# Approximate values from a learned model for possibly hypothetical materials (not first-principles results)

Q: What does ML-DFT-r2SCAN give for InYS2 (space group P63/mmc, #194) (remark: without LO-TO splitting)?
A: The top zone-centre optical mode is 305 cm-1.

Q: What does ML-DFT-r2SCAN give for MgLu2S4 (space group P-4m2, #115) (remark: without LO-TO splitting)?
A: The top zone-centre optical mode is 363 cm-1.

Q: What does ML-r2SCAN+rVV10 give for HgAu2F6 (space group P-1) (remark: without LO-TO splitting)?
A: The top zone-centre optical mode is 517 cm-1.

Task: estimate the ML-r2SCAN+rVV10 result for ZnNaP (space group F-43m, #216) (remark: without LO-TO splitting).
Answer: top zone-centre optical mode 266 cm-1